formula & space group & method & electron density of states mass [m_e] \\
\hline
rhombohedral Re₆Y₂S₁₁ & R3̄c & ML-r2SCAN meta-GGA & 4.3 \\
Y9Ga8HSO23 & P-1 & ML-r2SCAN meta-GGA & 0.59 \\
monoclinic Al₃CuO₅ & P2₁/c & ML-r2SCAN meta-GGA & 0.67 \\
rhombohedral SnSr₂Ti₃P₆O₂₄ & R3 & ML-r2SCAN+U & 21.2 \\
Rb3OBr & P63/mmc & ML-r2SCAN+rVV10 & 0.36 \\
monoclinic BeHgO₂ & C2 & ML-r2SCAN+rVV10 & 0.64 \\
CoAs2F8 & C2/m & ML-r2SCAN+rVV10 & 10.5 \\
monoclinic Mo₂MnSr₃O₉ & C2 & ML-r2SCAN+U & 3.5 \\